Machine-learning estimates, not calculations

R3m ZrCl2(0001) on P-3m1 Ba5Ta4O15(0001) by ML-predicted r²SCAN+rVV10 -> work of separation (WoS) 0.2 J m-2
MoO₃(100) (Pnma)/WO₃(001) (P4/nmm) by ML-predicted r²SCAN+rVV10 -> work of separation (WoS) 0.3 J m-2
Tm(101̄0) (P6₃/mmc)/LuIr₂(111) (Fd3̄m) by ML-predicted r²SCAN+rVV10 -> work of separation (WoS) 4.3 J m-2
Ir(001) coating on Ta₂O₅(111) (B-type pentoxide type) by ML-predicted r²SCAN+rVV10 (remark: this method failed a lab check: a work of adhesion's change between two substrates) -> interfacial cleavage energy 1.4 J m-2
Ba₃SnO(100) (Pm3̄m)/CaMg₂Sb₂(0001) (P3̄m1) by ML-predicted r²SCAN+rVV10 (remark: this method failed a lab check: work of separation) -> work of separation (WoS) 1.1 J m-2
NbAs(101) (I4₁md)/Ru₂Si(001) (Pnma) by ML-predicted r²SCAN+rVV10 -> work of separation (WoS) 3.8 J m-2
Nb(110) coating on W-terminated W₂B(001) (CuAl2 type) by ML-predicted r²SCAN+rVV10 (remark: this method has passed no lab check, and failed one on pairs that react) -> interfacial cleavage energy 5.7 J m-2
Pm-3m ScPt(110) on Pm-3m ZrRu(100) by ML-predicted r²SCAN+rVV10 -> work of separation (WoS) 3.9 J m-2
I4/mmm Hf3Te2(001) on P-421m AgYTe2(001) by ML-predicted r²SCAN+rVV10 (remark: this method failed a lab check: work of separation) -> work of separation (WoS) 0.3 J m-2
P63/m Nb3Se4(10-10) on I4/mmm Sr2ZnN2(110) by ML-predicted r²SCAN+rVV10 (remark: this method failed a lab check: work of separation) -> work of separation (WoS) 1.6 J m-2
CoB(001) (Pnma)/AgCu₂PS₄(010) (Pmn2₁) by ML-predicted r²SCAN+rVV10 (remark: this method failed a lab check: work of separation) -> work of separation (WoS) 1.8 J m-2
CsCl(110) (Pm3̄m)/Sr₂NBr(101̄4) (R3̄m) by ML-predicted r²SCAN+rVV10 -> work of separation (WoS) 0.4 J m-2
Co(111) (Fm3̄m)/PdTe₂(0001) (P3̄m1) by ML-predicted r²SCAN+rVV10 -> work of separation (WoS) 2 J m-2
Cu₂CdSiTe₄(001) (I4̄2m)/AgGaSe₂(101) (I4̄2d) by ML-predicted r²SCAN+rVV10 -> work of separation (WoS) 0.4 J m-2
PtSn(101̄1) (P6₃/mmc)/CuI(100) (F4̄3m) by ML-predicted r²SCAN+rVV10 (remark: this method failed a lab check: work of separation) -> work of separation (WoS) 1.1 J m-2
MnTe(101̄0) (P6₃/mmc)/RuSb₂(010) (Pnnm) by ML-predicted r²SCAN+rVV10 -> work of separation (WoS) 0.7 J m-2